Machine-learning estimates, not calculations

crystal	space group	case	method	remark	result
fluorite calcium fluoride	-	O-Ni pair (O_F–Ni_i)	estimated DFT-HSE06	-	binding energy Eb (Fermi energy at mid-gap, positive = bound) 1.3 eV
zinc-blende aluminum arsenide	F-43m	Cl-Be pair (Cl_As–Be_i)	ML-DFT-HSE06	shallow levels aren't counted	(+/2+) level relative to the valence band maximum 1.35 eV
BN	F-43m	Mn on B's site next to interstitial H	ML-estimated DFT-HSE06	shallow levels aren't counted	(+/2+) level relative to the valence band maximum 0.47 eV
wurtzite AlN	P63mc	K on Al's site next to interstitial vanadium (V, which isn't a vacancy)	ML-predicted DFT-HSE06	shallow levels aren't counted	(−/0) level relative to the valence band maximum 3.9 eV